Machine-learning estimates, not calculations

At the estimated HSE06 level, the tin–oxygen complex (Sn_Si–O_i) in 4H-SiC [P63mc] shows a complex binding energy (positive if bound) for neutral pair from neutral constituents of -0.11 eV.
At the surrogate HSE06 level, the calcium–manganese complex (Ca_Hf–Mn_i) in ferroelectric orthorhombic HfO2 (remark: shallow levels aren't counted) shows a (+3/+2) CTL above the VBM of 1.08 eV.
According to estimated HSE06, the lithium–tin complex (Li_Al–Sn_Al) in corundum (Al2O3) has a complex binding energy (positive if bound) for E_F = E_v + E_g/2 of 1.2 eV.
At the estimated HSE06 level, the strontium–oxygen complex (Sr_Ga–O_i) in wurtzite GaN (remark: shallow levels aren't counted) shows a (+1/0) CTL above the VBM of 0.53 eV.
According to estimated HSE06, the silver–selenium complex (Ag_Si–Se_Si) in diamond cubic Si [Fd-3m] has a complex binding energy (positive if bound) for E_F = E_v + E_g/2 of 1.91 eV.